# Properties predicted by machine learning for materials that may not exist (not simulated directly)

Calculations on MnPtSb₆ (C2/m, #12) with ML-r2SCAN yield a second-order elastic constant C33 of 119 GPa.

Calculations on Ba₃Al₂As₄ (Pnnm, #58) with ML-r2SCAN+rVV10 yield a second-order elastic constant C33 of 85 GPa.

Calculations on Pd₅Al (Cmmm, #65) with ML-r2SCAN yield a second-order elastic constant C33 of 218 GPa.

Calculations on SrLa₄Si₂Pt₆ (Pmma, #51) with ML-r2SCAN yield a second-order elastic constant C33 of 138 GPa.

With ML-r2SCAN, we obtain for EuRu2As2 (I4/mmm) a second-order elastic constant C33 of 65 GPa.

Calculations on Ba2Cu2Te2Br (C2/m) with ML-r2SCAN+rVV10 yield a second-order elastic constant C33 of 60 GPa.

With ML-r2SCAN+rVV10, we obtain for Ca5La2Sc2Ag2S12 (Pc) a second-order elastic constant C33 of 109 GPa.

Calculations on Cr₂SiSb₂Se₂ (P2₁/m, #11) with ML-r2SCAN+rVV10 yield a second-order elastic constant C33 of 99 GPa.

Calculations on SrCaNb₄Al₂ (R-3m, #166) with ML-r2SCAN yield a second-order elastic constant C33 of 76 GPa.

Calculations on Al₁₃Fe₁₃O₄₀ (P2₁2₁2, #18) with ML-r2SCAN+U+rVV10 yield a second-order elastic constant C33 of 309 GPa.

Calculations on Sc₄IrCu₂Zn (P-1, #2) with ML-r2SCAN yield a second-order elastic constant C33 of 169 GPa.

With ML-r2SCAN, we obtain for La₆Ce₃Mg₉Zn (P6₃, #173) a second-order elastic constant C33 of 60 GPa.

With ML-r2SCAN, we obtain for Y₂CuO₄ (I4/mmm, #139) a second-order elastic constant C33 of 244 GPa.

Calculations on Hf₈C₃P₂ (C2/m, #12) with ML-r2SCAN yield a second-order elastic constant C33 of 296 GPa.

Calculations on Pt₅SiC (Cmcm, #63) with ML-r2SCAN yield a second-order elastic constant C33 of 332 GPa.

Calculations on Th9Cu2Ag (P4/mmm) with ML-r2SCAN yield a second-order elastic constant C33 of 101 GPa.